# Learned estimates of DFT results for known or invented materials (not first-principles results)

ordered Cs0.5K0.5HgP (space group P-1, no. 2) | ML-r2SCAN+rVV10 | VB1–VB2 splitting: 0.28 eV
AuOsCl6 (space group P42/m, no. 84) | ML-r²SCAN | VB1–VB2 splitting in the spin channel of the VBM: 0.01 eV
YNi2SbO6 (space group R3, no. 146) | ML-r2SCAN+U | VB1–VB2 splitting in the spin channel of the VBM: 0.00 eV
Ba2RuFeIn4 (space group R3m) | ML-r²SCAN | 650 nm reflectance: 53 %
Ca2YV3 (space group P-3m1) | ML-r2SCAN+rVV10 | spectral position of the reflectivity minimum: 520 nm
CaSc2Mn4O12 (space group P-1, no. 2), neutral vacancy on the oxygen sublattice | ML-r²SCAN | ΔM_tot per vacancy: 0.09 μ_B
Ti2InC MAX phase | ML-r²SCAN | stiffness coefficient c33: 261 GPa
BiCu2O2(PO4) (space group Pnma) | ML-r²SCAN | Poisson's ratio: 0.31